Neural-network predictions (not simulated directly):

Mg2TaTi2Cu11 in R3, rhombohedral
functional: ML-r²SCAN
product of resistivity and mean free path: 19.6 ×10⁻¹⁶ Ω m²

Cu2CdSiTe4 in I-42m, tetragonal
functional: ML-DD-r²SCANH with spin-orbit coupling
DD-r²SCANH Eg(min. direct) − Eg(fundamental): 0.014 eV

Sc2NiCa in Fm-3m, cubic
functional: ML-r²SCAN
absolute DOS spin polarization at EF: 6.1 %

calcium metaphosphate in P21/c, monoclinic
functional: ML-r²SCAN
electron Fröhlich coupling constant: 2.77

Na3AgCl4 in P21/c, monoclinic
functional: ML-HSE06
estimated direct band gap: 4.56 eV

Li8N2O in I41md, tetragonal
functional: ML-r²SCAN
electron polaron mass: 0.58 m_e

orthorhombic TiSi (210) on top of cubic PtSn2 (111)
functional: ML-r²SCAN+rVV10
shortest interfacial contact distance: 2.48 Å

BaMgPt2Al2 in P-3m1, trigonal
functional: ML-r²SCAN
wavelength of the reflectance dip: 423 nm

rhombohedral Ba2PCl (0001) on top of monoclinic Ta2O5 (100)
functional: ML-r²SCAN+rVV10
interfacial dipole energy: -0.52 eV

Gd3Sc12Al5Ga3Pd6 in P3m1
functional: ML-r²SCAN
average acoustic velocity: 3.03 km/s

ordered Cs0.5Li0.5Br in P4/nmm, tetragonal
functional: ML-r²SCAN with spin–orbit coupling
band gap Eg including spin-orbit coupling (r2SCAN): 5.07 eV

Ta4W3Ru in Im-3m, cubic
functional: ML-r²SCAN
largest spin magnetic moment in an atom-centered sphere: 0.33 Bohr magnetons